About these data: all values are estimated by a machine-learned model of the named method and are neither calculated nor measured. Some random noise has been added.

System: a film of Mg(0001) on TiB(210) with a sheet density of 3.8e14 O atoms per cm² at the interface (remark: this method has passed no lab check, and failed one on pairs that react); functional: ML-estimated r2SCAN+rVV10; relaxed separation work (lower of the values for leaving the impurity on the film or on the substrate): 1.7 J m-2.
Based on ML-estimated r2SCAN+rVV10, the work of separation after relaxation for corundum-type Al$_2$O$_3$(0001) covered first with 7.7 atoms/nm² of N and then with In(101) (remark: this method failed a lab check: a work of adhesion's change between two substrates) is estimated at 1.72 J m-2.
This section concerns the oxygen–yttrium complex (O_{Si}–Y_{Ge}) in zinc-blende SiGe (F-43m, #216, modeled as an ordered alloy), whose complex binding energy (energy cost of separating the pair) for neutral pair from neutral constituents in ML-estimated HSE06 is 3.4 eV.
The segregation energy (minimum dopant energy over interface sites minus its energy within the semiconductor) for interstitial H at the boundary between Si(100) and a film of ScAs (remark: an idealized interface), according to ML-estimated r2SCAN, is -1.01 eV.
Applied to interstitial Sc at the Ge(111) face beneath a layer of GdSi$_2$ (remark: an idealized interface), ML-estimated r2SCAN gives the segregation energy per dopant atom as -2.2 eV.
Evaluating the bulk-to-interface segregation energy for one Hf atom in an interstitial position at the interface of W on Si(100) (remark: an idealized interface) with ML-estimated r2SCAN gives -2.9 eV.
Estimated segregation energy (minimum dopant energy over interface sites minus its energy within the semiconductor) for LaSn$_3$ on Si(100) with an interstitial Ti atom at the interface (remark: an idealized interface) (ML-estimated r2SCAN): -1.52 eV.
Density functional theory with ML-estimated HSE06 puts the incremental binding energy (separate cluster and interstitial minus the combined complex, all neutral) for a single vanadium interstitial attached to a complex of one vacancy and three Ga on adjoining lattice sites in silicon (Si) at 2.0 eV.
For reference, the ML-estimated HSE06 pairing energy (neutral pair from neutral constituents, > 0 is attractive) for Bi substituting for C next to an interstitial Co atom in 3C-carborundum is 0.4 eV.
The ML-estimated HSE06 data give the binding energy Eb (> 0 is attractive) for neutral defects for the Ni–H complex (Niᵢ–H(O)) in cuprite (Cu₂O) as 1.3 eV.
